Estimated by a model fitted to DFT

zinc-blende ZnTe, interstitial C (C$_{\mathrm{i}}$) diffusion, q=-2 | ML-r2SCAN meta-GGA | migration barrier 0.85 eV